ML estimates for possibly hypothetical materials:

| Formula | Theory | Remark | Hole barrier from the first layer into the second [eV] |
|---|---|---|---|
| La0.5Bi0.5YO3/LaInO3 on Sr0.5Pb0.5SnO3(001) | an ML model of a dielectric-dependent hybrid + SOC | this method failed a lab check | 0.74 |
| NaNbO3/BiScO3 on SrTiO3(001) | an ML model of a dielectric-dependent hybrid + SOC | this method failed a lab check | -0.99 |
| Sr0.5Pb0.5Hf0.25Ti0.75O3/YGaO3 on SrTiO3(001) | an ML model of a dielectric-dependent hybrid + SOC | this method failed a lab check | 1.20 |
| LaIn₀.₂₅Sc₀.₇₅O₃/BaSnO₃ heterojunction on La₀.₅Bi₀.₅InO₃(001) | an ML model of a dielectric-dependent hybrid + SOC | this method failed a lab check | 0.49 |
| BaZr0.25Ti0.75O3/BaHf0.75Ge0.25O3 on Sr0.5Pb0.5ZrO3(001) | an ML model of a dielectric-dependent hybrid + SOC | this method failed a lab check | 0.46 |
| Ba0.5Ca0.5ZrO3/KTa0.5Nb0.5O3 on Ba0.5Ca0.5ZrO3(001) | an ML model of a dielectric-dependent hybrid + SOC | this method failed a lab check | -0.59 |
| PbTi₀.₅Sn₀.₅O₃/KNb₀.₅Ta₀.₅O₃ heterojunction on LaAl₀.₇₅Ga₀.₂₅O₃(001) | an ML model of a dielectric-dependent hybrid + SOC | this method failed a lab check | 1.11 |
| Sr₀.₅Ba₀.₅ZrO₃/BaSnO₃ heterojunction on KTaO₃(001) | an ML model of a dielectric-dependent hybrid + SOC | this method failed a lab check | 0.18 |
| Ba₀.₅Sr₀.₅Hf₀.₂₅Ti₀.₇₅O₃/SrSn₀.₂₅Hf₀.₇₅O₃ heterojunction on GdScO₃(001) | an ML model of a dielectric-dependent hybrid + SOC | this method failed a lab check | 0.74 |
| β-Ga₂O₃/β-Ga₀.₇₅Al₁.₂₅O₃ heterojunction on β-Ga₂O₃(2̄01) | an ML model of a dielectric-dependent hybrid + SOC | this method failed a lab check | 0.27 |
| β-Al₀.₇₅In₀.₅Ga₀.₇₅O₃/β-AlGa₀.₅In₀.₅O₃ heterojunction on β-Al₀.₅In₀.₂₅Ga₁.₂₅O₃(010) | an ML model of a dielectric-dependent hybrid + SOC | this method failed a lab check | 0.09 |
| Pb₀.₅Sr₀.₅TiO₃/Pb₀.₅Sr₀.₅HfO₃ heterojunction on KNbO₃(001) | an ML model of a dielectric-dependent hybrid + SOC | this method failed a lab check | 0.17 |